| Formula | Space group | Functional | Zero-point vibrational energy (ZPVE) [meV/atom] |
|---|---|---|---|
| Sr7As3S2 | I4/mmm, #139 | ML-r2SCAN+rVV10 | 22.7 |
| Cu3Mn | Pm-3m, #221 | ML-r2SCAN | 30.7 |
| Ba3Fe3(SeO6)(AsO4)2 | P321 | ML-r2SCAN+U | 64.4 |
| TiNi2OF6 | Cc, #9 | ML-r2SCAN | 57.3 |
| Ru2Bi8ReI7 | R3m, #160 | ML-r2SCAN+rVV10 | 17.5 |
| Y2HgS4 | I-4m2 | ML-r2SCAN+rVV10 | 33.6 |
| CuSc3O | Cmcm, #63 | ML-r2SCAN | 41.1 |
| NiZn2Ca4Ba2S9 | Cc, #9 | ML-r2SCAN | 33.6 |
| Ag4Mg2CaGe2S9 | I4_1/a, #88 | ML-r2SCAN | 35.5 |
| Cu4TiSe4 | I-42m | ML-r2SCAN | 29.3 |
| AlCdBS4 | I-4, #82 | ML-r2SCAN | 56.2 |
| PtPbY4Ba2O10 | Cm, #8 | ML-r2SCAN | 49.7 |
| Ca2TiSiO6 | I4/m | ML-r2SCAN | 74.2 |
| Ca2NiI4O10Cl2 | P-1 | ML-r2SCAN+U | 55.5 |
| Sb2GeO5 | Fddd, #70 | ML-r2SCAN+U | 63.7 |
| Li10B14O25F2 | F23, #196 | ML-r2SCAN | 115 |